These calculated values have been blurred a little, so none is exact.

Result for substitutional Mg paired with an interstitial H atom in C (#227), approximate HSE06 hybrid DFT level, binding energy Eb for neutral defects (energy cost of separating the pair): 3.51 eV.
If you need the CBM of Si0.5Ge0.5 relative to Si for the heterojunction formed by Si0.5Ge0.5 on (111)-oriented Si (remark: the alloy is an ordered stand-in), approximate HSE06 hybrid DFT gives about 0.11 eV.
Using approximate HSE06 hybrid DFT, we find that the binding energy Eb for EF at the CBM (energy cost of separating the pair) for a substitutional Te impurity at the As site paired with a Ga vacancy in zinc-blende GaAs (remark: v_Ga can rearrange into a lower defect) is about 1.72 eV.
We consider BePd/c-BN(110) (remark: this method failed its lab check), for which the approximate r2SCAN with HSE06 band edges n-type SBH is about 2.39 eV.
Note that the approximate HSE06 hybrid DFT binding energy Eb for EF at the CBM (energy cost of separating the pair) for a Ca vacancy paired with the F self-interstitial in fluorite CaF2 (remark: v_Ca–F_i(-3) may not be converged) is -0.73 eV.
For substitutional P on the Ge site at the GaAs/Ge(110) interface (1.46×10¹⁴ cm⁻²), the E_rel (substitutional, Ge atomic layer 2, main interface site = 0) at the approximate r2SCAN meta-GGA level of theory is about 0.09 eV.
When sample 14 of silicon contacted by amorphous Ti0.50Si0.50 with the Si atom at site 3 of plane 2 (adjacent to 2 Ti and 4 Si) replaced by Sb is treated with approximate r2SCAN (VASP, relaxed), the E_seg relative to the bulk is -0.85 eV.
Property: binding energy Eb for N_O^• + F_i′ ⇌ (N_O–F_i)^× (energy cost of separating the pair); system: N on O's site next to interstitial F in bixbyite In2O3 (Ia-3) (remark: N_O–F_i(0) can rearrange into a lower defect; the host may rearrange around N_O–F_i(0); N_O–F_i can rearrange into a lower defect; F_i can rearrange into a lower defect); approximate HSE06 hybrid DFT value: about 0.8 eV.
Our approximate HSE06 hybrid DFT estimate of the migration barrier for 3D percolation for diffusion of interstitial He in bixbyite Sc2O3 (charge state 0) is about 0.7 eV.
Turning to WTe2 on WSTe (remark: this method failed a lab check: barrier for holes), the approximate r2SCAN+rVV10 with HSE06 band edges VBM of WSTe relative to WTe2 amounts to 0.25 eV.
The short answer is that the approximate r2SCAN meta-GGA formation energy of a vacancy for the Cr–vacancy pair moving on the Pt sublattice in fcc Pt (remark: In r2SCAN the guest polarises the host, so that the supercell has 14 Bohr magnetons at the lowest form, and 8 at the saddle) is 0.86 eV.
If approximate r2SCAN meta-GGA is used for a substitutional Hf impurity at the Al site paired with the O self-interstitial in α-Al2O3, the resulting (1+/1−) transition level above the valence band is 2.15 eV.
The approximate r2SCAN with HSE06 band edges number for the n-type SBH of titanium monosilicide/3C-SiC(100) (remark: this method failed its lab check) is about 0.41 eV.
What does approximate r2SCAN with HSE06 band edges give for the n-type SBH of YGa2/InGaP2(001) (remark: this method failed its lab check)? about 0.87 eV.
The approximate r2SCAN meta-GGA prediction for the migration barrier for 3D percolation of diffusion of interstitial Zn in bixbyite Sc2O3 (charge state 0) is 0.87 eV.
Q: What is the approximate r2SCAN meta-GGA activation energy for diffusion for the Zn–vacancy pair moving on the Ag sublattice in fcc Ag? A: about 1.22 eV.
The approximate r2SCAN meta-GGA prediction for the migration barrier for 3D percolation of the Ti–vacancy pair moving on the Zn sublattice in zinc-blende ZnTe (charge state 0) is about 1.2 eV.
